Estimated by a model fitted to DFT

rutile IrO2(101)/tetragonal SrWO4(101)
functional: ML-predicted r2SCAN+rVV10
remark: this method failed a lab check: work of separation
work of separation: 0.88 J/m²

C15 MgCu2(100)/C15 YPt2(100)
functional: ML-predicted r2SCAN+rVV10
work of separation: 2.69 J/m²

Li(110) on GaPO4(01−12) (berlinite structure)
functional: ML-predicted r2SCAN+rVV10
remark: this method failed a lab check: a work of adhesion's change between two substrates
work of separation: 2.36 J/m²

cubic AlAs(110)/orthorhombic SrHfO3(010)
functional: ML-predicted r2SCAN+rVV10
work of separation: 1.4 J/m²

Im-3m Nb(110) on Pmmn TaNi3(010)
functional: ML-predicted r2SCAN+rVV10
work of separation: 5 J/m²

cubic LaCd(110)/hexagonal NbSi2(10-10)
functional: ML-predicted r2SCAN+rVV10
work of separation: 2.79 J/m²

cubic Ca(110)/monoclinic NdS2(100)
functional: ML-predicted r2SCAN+rVV10
remark: this method failed a lab check: work of separation
work of separation: 1.38 J/m²

orthorhombic Ru5Si3(100)/trigonal AgScSe2(10-12)
functional: ML-predicted r2SCAN+rVV10
remark: this method failed a lab check: work of separation
work of separation: 2.41 J/m²